Estimates for ideal, clean interfaces

Within estimated r2SCAN+rVV10, a Sr(111) coating on YVO₄(110) (remark: this method failed a lab check: a work of adhesion's change between two substrates) is found to have a work of separation of 1.2 J/m². Within estimated r2SCAN+rVV10, ScAl₃(100) [Pm3̄m] grown on Ir₃Ge₇(100) [Im3̄m] is found to have a work of separation of 2.6 J/m². ScS(100) [Fm3̄m] grown on Sr₂B₂O₅(001) [P2₁/c] was studied in estimated r2SCAN+rVV10 (remark: this method failed a lab check: work of separation), where its work of separation equals 0.8 J/m². Within estimated r2SCAN+rVV10, P63/mmc Co(10-11) on Pm-3m TmTl(111) is found to have a work of separation of 3 J/m². Within estimated r2SCAN+rVV10, ZrTe₂(0001) [P3̄m1] grown on CsCl(110) [Pm3̄m] (remark: this method failed a lab check: work of separation) is found to have a work of separation of 0.2 J/m². Within estimated r2SCAN+rVV10, Co₂MnSi(111) [Fm3̄m] grown on Fe(100) [Im3̄m] is found to have a work of separation of 4.6 J/m². C(110) [Fd3̄m] grown on TiS₃(001) [P2₁/m] was studied in estimated r2SCAN+rVV10, where its work of separation equals 1.2 J/m². KHgF₃(110) [Pm3̄m] grown on Li₂Te(110) [Fm3̄m] was studied in estimated r2SCAN+rVV10, where its work of separation equals 1.6 J/m².